Estimates for ideal, clean interfaces

[estimated r2SCAN+rVV10] L12 Ni3Si(110)/orthorhombic Ca3AsN(100) (remark: this method failed a lab check: work of separation): work of interfacial separation = 2.3 J/m2
[estimated r2SCAN+rVV10] fcc Pd(100)/fluorite CaF2(110) (remark: this method failed a lab check: work of separation): work of interfacial separation = 0.63 J/m2